At the ML-r2SCAN meta-GGA level, Cs3CdF5 (I4/mcm) shows a density of states effective mass of holes of 9.2 m_0. At the ML-r2SCAN meta-GGA level, Sc₂GeS₅ (P2₁/c) shows a density of states effective mass of holes of 2.27 m_0. At the ML-r2SCAN meta-GGA level, ZnPa₂O₆ (P3̄1m) shows a density of states effective mass of holes of 3.87 m_0. At the ML-r2SCAN meta-GGA level, TlNaTeF6 (P312) shows a density of states effective mass of holes of 2.23 m_0. At the ML-r²SCAN+rVV10 level, IF (P2₁/c) shows a density of states effective mass of holes of 3.20 m_0. According to ML-r2SCAN meta-GGA, KAg₃Ba₄F₁₂ (Im3̄) has a density of states effective mass of holes of 25.5 m_0. At the ML-r²SCAN+rVV10 level, Ca₂HgO₂At₂ (C2/m) shows a density of states effective mass of holes of 1.78 m_0. According to ML-r2SCAN meta-GGA, Mg₃MnS₄ (P2/c) has a density of states effective mass of holes of 3.58 m_0. At the ML-r²SCAN+rVV10 level, C₂O₃ (Pmma) shows a density of states effective mass of holes of 6.6 m_0. At the ML-r2SCAN meta-GGA level, Cu5NiS2F10 (P21/c) shows a density of states effective mass of holes of 8.5 m_0. According to ML-r2SCAN meta-GGA, AgBC4N4 (P-43m) has a density of states effective mass of holes of 19.7 m_0. At the ML-r2SCAN meta-GGA level, double perovskite Sr₂YRuO₆ shows a density of states effective mass of holes of 4.1 m_0. At the ML-r²SCAN+rVV10 level, RbPbVS4 (P21/m) shows a density of states effective mass of holes of 3.49 m_0. According to ML-r2SCAN meta-GGA, Tl₁₂Cd₂GeRhF₂₃ (C2) has a density of states effective mass of holes of 14.0 m_0. According to ML-r²SCAN+rVV10, SrHfSe₃ (C2/c) has a density of states effective mass of holes of 0.86 m_0. According to ML-r2SCAN meta-GGA, La(TeO₄)F (C2) has a density of states effective mass of holes of 11.4 m_0.